These calculated values have been blurred a little, so none is exact.

Within approximate r2SCAN+rVV10 with HSE06 band edges, the Ev(BaMg₂Sb₂) - Ev(InSe) for a trigonal BaMg₂Sb₂(0001)/rhombohedral InSe(0001) stack comes to about 1.86 eV.
The predicted Ev(KF) - Ev(SrTiN₂) for a rock-salt KF(100)/tetragonal SrTiN₂(001) stack, using approximate r2SCAN+rVV10 with HSE06 band edges, is about -5.60 eV.
For reference, the approximate r2SCAN+rVV10 with HSE06 band edges Ev(Ga₂Te₅) - Ev(CaCN₂) for a tetragonal Ga₂Te₅(101)/rhombohedral CaCN₂(112̄0) stack is about 1.13 eV.
The approximate r2SCAN+rVV10 with HSE06 band edges Ev(GaAs) - Ev(LaYO₃) for F-43m GaAs(100) on Pnma LaYO3(100) is about 3.34 eV.
Our approximate r2SCAN+rVV10 with HSE06 band edges estimate of the Ev(AlGaN₂) - Ev(Rb₂PtS₂) for an orthorhombic AlGaN₂(010) [wurtzite (10-10)]/orthorhombic Rb₂PtS₂(011) stack is about -1.77 eV.
With the approximate r2SCAN+rVV10 with HSE06 band edges functional, the Ev(SrGeO₃) - Ev(C) for a monoclinic SrGeO₃(101̄)/cubic C(111) stack works out to about -1.59 eV.
The approximate r2SCAN+rVV10 with HSE06 band edges result for the Ev(CaSO₄) - Ev(InPO₄) of an orthorhombic CaSO₄(001)/orthorhombic InPO₄(001) stack is about -0.29 eV.
In the approximate r2SCAN+rVV10 with HSE06 band edges description of a HfO₂(010) (Pbca)/trigonal SrZn₂As₂(0001) stack, the Ev(HfO₂) - Ev(SrZn₂As₂) is -4.26 eV.
Density functional theory with approximate r2SCAN+rVV10 with HSE06 band edges puts the Ev(BeTe) - Ev(ZnGa₂O₄) for a zinc-blende BeTe(110)/cubic ZnGa₂O₄(110) stack at 2.82 eV.
The predicted Ev(MgAl₂Se₄) - Ev(Ca₃AsN) for a rhombohedral MgAl₂Se₄(0001)/orthorhombic Ca₃AsN(110) stack, using approximate r2SCAN+rVV10 with HSE06 band edges, is about -1.89 eV.
Method: approximate r2SCAN+rVV10 with HSE06 band edges; property: Ev(SnO₂) - Ev(ZnAl₂O₄); structure: P42/mnm SnO2(100) on Fd-3m ZnAl2O4(110); value: about -0.57 eV.
Here the Ev(As₂O₅) - Ev(BiInO₃) for an orthorhombic As₂O₅(100)/orthorhombic BiInO₃(110) stack is given by approximate r2SCAN+rVV10 with HSE06 band edges as about -0.42 eV.
Going by approximate r2SCAN+rVV10 with HSE06 band edges, the Ev(InSe) - Ev(CdS) for an InSe(0001) (P6̄m2)/cubic CdS(111)A stack should be -0.5 eV.
Within the approximate r2SCAN+rVV10 with HSE06 band edges approximation, the Ev(Ca₂Ta₂O₇) - Ev(BaGeF₆) for a pyrochlore Ca₂Ta₂O₇(100)/rhombohedral BaGeF₆(101̄0) stack takes the value about 6.34 eV.
Applied to a cubic Y₂O₃(110)/cubic AlP(110) stack, approximate r2SCAN+rVV10 with HSE06 band edges gives the Ev(Y₂O₃) - Ev(AlP) as -2.9 eV.
Approximate r2SCAN+rVV10 with HSE06 band edges predicts the Ev(GeSb₂Te₄) - Ev(Sr₄As₂O) for a rhombohedral GeSb₂Te₄(0001)/tetragonal Sr₄As₂O(101) stack to be about 0.4 eV.
